Estimates, from a fitted model

# ML-estimated static dielectric constant; ML-estimated compression modulus [GPa]
TlPPbO4 21.6, 29.5
Mn2CoSi2O7 9.1, 126
Er0.97Ca0.03MnO3 17.4, 176
Ba2LuNbLa0.0178Pr0.0002O6.036 38.5, 150
Mn2CuSn2B2O10 11.2, 141
Cd2Ti7O15 26.8, 163
Sc0.6Al0.4N 29.7, 200
CsO4VZn 7.9, 34.0
Li2Mg2Se3O12 7.2, 55
Ba5Ta2V2O15 16.8, 77
BaTi2PbO6 327, 101
Ca4LaB3C2S13 10.7, 43.8
Ba1.92MgCe0.04La0.0016Nd0.0384Ge2O7 8.8, 84
Na2W2O5 14.1, 126
Pb0.24Ca2.76Nb2ZnO9 41.6, 145
Sr2PrNbS6 28.4, 65